Surrogate-model predictions

{"compound": "ordered Hf0.5Zr0.5O2", "space_group": "Pc", "system": "Na atom occupying a Hf lattice site paired with a Ti atom occupying a Zr lattice site (Na_Hf–Ti_Zr), alloy in an ordered configuration", "method": "estimated HSE06", "remark": "shallow levels aren't counted", "charge-state transition level (0/-) referenced to the VBM [eV]": 1.01}
{"compound": "sinoite (disilicon dinitride oxide)", "system": "Si vacancy paired with the H interstitial (V_Si–H_i)", "method": "surrogate HSE06", "association energy (positive = bound) for V_Si[0] + H_i[+] ⇌ (V_Si–H_i)[+] [eV]": 2.05}
{"compound": "wurtzite AlN", "space_group": "P63mc", "system": "As on N's site next to interstitial Li", "method": "ML-HSE06", "association energy (positive = bound) for As_N[0] + Li_i[-] ⇌ (As_N–Li_i)[-] [eV]": 0.84}
{"compound": "CaF2", "space_group": "Fm-3m", "system": "Sb migration by the interstitial mechanism, fluorite-type, charge +5", "method": "estimated HSE06", "migration barrier [eV]": 2.92}
{"compound": "monoclinic hafnium oxide", "system": "Be atom occupying a Hf lattice site paired with a Sc atom occupying a Hf lattice site (Be_Hf–Sc_Hf)", "method": "ML-HSE06", "association energy (positive = bound) for Be_Hf[+] + Sc_Hf[-] ⇌ (Be_Hf–Sc_Hf)[0] [eV]": 0.93}
{"compound": "IGZO", "space_group": "P2/m", "system": "Sb atom occupying a Zn lattice site paired with a native Zn interstitial (Sb_Zn–Zn_i), alloy in an ordered configuration", "method": "ML-HSE06", "association energy (positive = bound) for Sb_Zn[+] + Zn_i[2+] ⇌ (Sb_Zn–Zn_i)[3+] [eV]": -0.71}
{"compound": "rhombohedral perovskite lanthanum aluminate", "system": "Ag atom occupying an Al lattice site paired with a Ta atom occupying a La lattice site (Ag_Al–Ta_La)", "method": "estimated HSE06", "remark": "shallow levels aren't counted", "charge-state transition level (2+/+) referenced to the VBM [eV]": 0.7}
{"compound": "GeO2", "space_group": "P3121", "system": "P migration by the interstitial mechanism, α-quartz, charge +3", "method": "ML-predicted r2SCAN", "migration barrier [eV]": 1.43}
{"compound": "HfSiO4", "space_group": "I41/amd", "system": "Ta on Si's site next to Ti on Si's site", "method": "ML-predicted HSE06", "remark": "shallow levels aren't counted", "charge-state transition level (0/-) referenced to the VBM [eV]": 5.66}
{"compound": "β-Ga2O3", "space_group": "C2/m", "system": "Cl on O's site next to interstitial Li", "method": "estimated HSE06", "association energy (positive = bound) for Cl_O[+] + Li_i[+] ⇌ (Cl_O–Li_i)[2+] [eV]": -0.35}
{"compound": "4H-SiC", "space_group": "P63mc", "system": "Mg on Si's site next to Sn on C's site", "method": "ML-predicted HSE06", "association energy (positive = bound) for Mg_Si[+] + Sn_C[2+] ⇌ (Mg_Si–Sn_C)[3+] [eV]": 2.18}
{"compound": "α-gallium nitride", "system": "Lu atom occupying a Ga lattice site paired with a Sc atom occupying a Ga lattice site (Lu_Ga–Sc_Ga)", "method": "estimated HSE06", "association energy (positive = bound) for Lu_Ga[0] + Sc_Ga[0] ⇌ (Lu_Ga–Sc_Ga)[0] [eV]": -0.01}
{"compound": "zincblende Si0.5Ge0.5", "system": "Pt atom occupying a Si lattice site paired with the H interstitial (Pt_Si–H_i), alloy in an ordered configuration", "method": "ML-HSE06", "association energy (positive = bound) for neutral pair from neutral constituents [eV]": 1.31}
{"compound": "bixbyite In2O3", "space_group": "Ia-3", "system": "Ga on In's site next to interstitial Ni", "method": "ML-estimated HSE06", "association energy (positive = bound) for neutral pair from neutral constituents [eV]": 0.36}
{"compound": "Y2O3", "space_group": "Ia-3", "system": "Co migration by the interstitial mechanism, bixbyite, charge +2", "method": "ML-predicted r2SCAN", "migration barrier [eV]": 1.11}
{"compound": "beta-silicon nitride", "space_group": "P63/m", "system": "Ga atom occupying a Si lattice site paired with an Y atom occupying a Si lattice site (Ga_Si–Y_Si)", "method": "ML-estimated HSE06", "association energy (positive = bound) for Ga_Si[-] + Y_Si[0] ⇌ (Ga_Si–Y_Si)[-] [eV]": 0.2}